Values estimated by a neural network for materials that may not exist.

When the (110) surface of Na2NiO2 in I4/mmm (from the bulk band edges) is calculated with ML-r²SCAN+U, the ionization potential is 5.2 eV.
We ran ML-r²SCAN+U on the (100) facet of KYP₄O₁₂ in P2₁ (from the bulk band edges) and found that its ionization potential is 8.3 eV.
We ran ML-HSE06 on the (011̄2) facet of ordered Ba₀.₅Ca₀.₅Se in R3̄m (from the bulk band edges) and found that its ionization potential is 4.8 eV.
We ran ML-HSE06 on the (010) facet of Zn₃MoN₄ in Pmn2₁ (from the bulk band edges) and found that its ionization potential is 6.1 eV.
When the (001) surface of IrSe2F in C2/m (from the bulk band edges) is calculated with ML-HSE06, the ionization potential is 6.7 eV.
We ran ML-r²SCAN on the (100) facet of Sr₂MoO₄ in Cmce (from the bulk band edges) and found that its ionization potential is 2.3 eV.
When the (10-14) surface of Tl2SrSnCl6 in R3 (from the bulk band edges) is calculated with ML-HSE06, the ionization potential is 6.3 eV.
We ran ML-HSE06 on the (100) facet of Y₂ZnTiO₆ in P2₁/c (from the bulk band edges) and found that its ionization potential is 7.1 eV.
When the (100) facet of Rb₂ZnH₄ in Pnma (from the bulk band edges) is calculated with ML-r²SCAN, the ionization potential is 4.4 eV.
When the (111) facet of SnSe in Cmcm (from the bulk band edges) is calculated with ML-HSE06, the ionization potential is 4.7 eV.
We ran ML-HSE06 on the (001) facet of K₃Sb₂S₁₁ in C2/c (from the bulk band edges) and found that its ionization potential is 5.4 eV.
When the (001) surface of C16H20N2 in P21/c (from the bulk band edges) is calculated with ML-r²SCAN, the ionization potential is 5.0 eV.
We ran ML-r²SCAN+rVV10 on the (010) facet of AcCrO₄Cl in C2/m (from the bulk band edges) and found that its ionization potential is 7.7 eV.
When the (10-1) surface of CsAcGeS4 in P21/m (from the bulk band edges) is calculated with ML-r²SCAN+rVV10, the ionization potential is 4.8 eV.
We ran ML-HSE06 on the (101) facet of KCdSb in Pnma (from the bulk band edges) and found that its ionization potential is 3.0 eV.
When the (111) facet of KSrCaYTe₄ in P2/m (from the bulk band edges) is calculated with ML-HSE06, the ionization potential is 4.8 eV.
When the (110) facet of Mg₂OF₂ in C2/m (from the bulk band edges) is calculated with ML-HSE06, the ionization potential is 7.1 eV.
When the (0001) surface of ScAl3Se6 in P-31c (from the bulk band edges) is calculated with ML-HSE06, the ionization potential is 6.5 eV.
We ran ML-r²SCAN+rVV10 on the (101̄) facet of Al₈O₇Cl₈ in P2₁/m (from the bulk band edges) and found that its ionization potential is 6.0 eV.
We ran ML-r²SCAN on the (102̄) facet of Al₂InGaPdO₈ in P1̄ (from the bulk band edges) and found that its ionization potential is 7.0 eV.
When the (112̄0) facet of PrIF₂ in R3̄m (from the bulk band edges) is calculated with ML-r²SCAN (remark: 4f levels left out), the ionization potential is 5.9 eV.
We ran ML-HSE06 on the (001) facet of Li₂VF₅·H₂O in P1̄ (from the bulk band edges) and found that its ionization potential is 6.3 eV.
We ran ML-HSE06 on the (021) facet of Co₂Cu₃BP₂O₁₂ in P2 (from the bulk band edges) and found that its ionization potential is 7.8 eV.
When the (101̄0) facet of Ga₂S₃ in P6₁ (from the bulk band edges) is calculated with ML-r²SCAN+rVV10, the ionization potential is 6.2 eV.
We ran ML-r²SCAN on the (010) facet of Ba₂Sr₄Mn₂S₅O₅ in P1̄ (from the bulk band edges) and found that its ionization potential is 3.7 eV.
When the (010) facet of Pb₃C₃F₂ in Cmcm (from the bulk band edges) is calculated with ML-r²SCAN, the ionization potential is 4.2 eV.
When the (0001) facet of BaNi₂(VO₄)₂ in R3̄ (from the bulk band edges) is calculated with ML-HSE06, the ionization potential is 5.9 eV.
We ran ML-r²SCAN+rVV10 on the (10-1) surface of SrGe2As2 in P2/m (from the bulk band edges) and found that its ionization potential is 3.5 eV.
When the (241̄) facet of TlV₅Se₈ in Cm (from the bulk band edges) is calculated with ML-HSE06, the ionization potential is 5.5 eV.
We ran ML-r²SCAN on the (101̄0) facet of K₂IrF₆ in P3̄m1 (from the bulk band edges) and found that its ionization potential is 4.9 eV.
We ran ML-HSE06 on the (213̄4) facet of MgMnMo₃O₈ in R3̄ (from the bulk band edges) and found that its ionization potential is 5.8 eV.
We ran ML-r²SCAN+rVV10 on the (120) facet of CsFe₆CuSe₁₃ in P2₁2₁2₁ (from the bulk band edges) and found that its ionization potential is 5.1 eV.